Output of a DFT surrogate for real and hypothetical materials:

Formula  Functional  Remark  Formation energy [eV/atom]
non-crystalline Si₀.₅₂Mg₀.₂₅Al₀.₂₃Ox  ML-r2SCAN  a learned potential made the glass  -2.97
non-crystalline Si–As–Te (12 at.% Si, 42 at.% As and 46 at.% Te)  ML-r2SCAN+D3  a learned potential made the glass  0.09
non-crystalline Ge–As–Te–Se (32 at.% Ge, 14 at.% As, 46 at.% Te and 8 at.% Se)  ML-r2SCAN+D3  a learned potential made the glass  0.05
non-crystalline Si-Y-Ta-O-N (cation ratio Si:Y:Ta = 60:34:6, N/(N+O) = 0.1)  ML-r2SCAN  a learned potential made the glass  -3.01
amorphous Si60As31Ti9 oxide  ML-r2SCAN  a learned potential made the glass  -2.65
non-crystalline Si₀.₆La₀.₂₄Al₀.₁₆Ox  ML-r2SCAN  a learned potential made the glass  -3.16
non-crystalline SiAlTaOx (Si:Al:Ta = 85:12:3)  ML-r2SCAN  a learned potential made the glass  -2.92
non-crystalline Ge–Si–S (13 at.% Ge, 7 at.% Si and 80 at.% S)  ML-r2SCAN+D3  a learned potential made the glass  -0.20
amorphous Si70Ta17La13 oxide  ML-r2SCAN  a learned potential made the glass  -3.02
non-crystalline Al₀.₅₆Mg₀.₂₅Si₀.₁₃Ti₀.₀₆Ox  ML-r2SCAN  a learned potential made the glass  -3.05
amorphous Sb10S90  ML-r2SCAN+D3  a learned potential made the glass  0.02
non-crystalline Ge–As–Te (10 at.% Ge, 6 at.% As and 84 at.% Te)  ML-r2SCAN+D3  a learned potential made the glass  0.10
non-crystalline Si-Al-O-N (cation ratio Si:Al = 96:4, N/(N+O) = 0.24)  ML-r2SCAN  a learned potential made the glass  -2.37
amorphous Ge21As20S59  ML-r2SCAN+D3  a learned potential made the glass  -0.18
amorphous Ge18Si5Se77  ML-r2SCAN+D3  a learned potential made the glass  -0.14
amorphous Ge21As17Sb6Se56  ML-r2SCAN+D3  a learned potential made the glass  -0.11
non-crystalline Si₀.₇Y₀.₂₇Ti₀.₀₃Ox  ML-r2SCAN  a learned potential made the glass  -3.16
non-crystalline Mg₀.₄₂Si₀.₄₂Sc₀.₁₆Ox  ML-r2SCAN  a learned potential made the glass  -3.06
amorphous Al49Pa22Mg19Si10 oxide  ML-r2SCAN  a learned potential made the glass  -3.09
non-crystalline Ge–As–Sb–Te–Se (23 at.% Ge, 11 at.% As, 9 at.% Sb, 38 at.% Te and 19 at.% Se)  ML-r2SCAN+D3  a learned potential made the glass  0.00
amorphous Ge32Si68  ML-r2SCAN+D3  a learned potential made the glass  -0.42
non-crystalline Si–As–Te–Se–S (11 at.% Si, 23 at.% As, 51 at.% Te, 8 at.% Se and 7 at.% S)  ML-r2SCAN+D3  a learned potential made the glass  0.00
non-crystalline Al₀.₃₉Si₀.₃₈Ta₀.₂₃Ox  ML-r2SCAN  a learned potential made the glass  -2.98
non-crystalline Ge–Si–Sb–Te–S (41 at.% Ge, 18 at.% Si, 5 at.% Sb, 25 at.% Te and 11 at.% S)  ML-r2SCAN+D3  a learned potential made the glass  0.02
non-crystalline Si–As–Te–Se (19 at.% Si, 34 at.% As, 23 at.% Te and 24 at.% Se)  ML-r2SCAN+D3  a learned potential made the glass  -0.05
amorphous Al47Te32La21 oxynitride with 39% N  ML-r2SCAN  a learned potential made the glass  -2.03
non-crystalline SiYTiOx (Si:Y:Ti = 78:14:8)  ML-r2SCAN  a learned potential made the glass  -3.05
non-crystalline Ge–Si–Se (22 at.% Ge, 33 at.% Si and 45 at.% Se)  ML-r2SCAN+D3  a learned potential made the glass  -0.16
non-crystalline Si-Y-Al-O-N (cation ratio Si:Y:Al = 52:42:6, N/(N+O) = 0.3)  ML-r2SCAN  a learned potential made the glass  -2.71
non-crystalline Si₀.₅₅Y₀.₃₈Sr₀.₀₇Ox  ML-r2SCAN  a learned potential made the glass  -3.31
non-crystalline Ga–Ge–Te (7 at.% Ga, 33 at.% Ge and 60 at.% Te)  ML-r2SCAN+D3  a learned potential made the glass  0.01
non-crystalline As–Te–Se (41 at.% As, 29 at.% Te and 30 at.% Se)  ML-r2SCAN+D3  a learned potential made the glass  0.05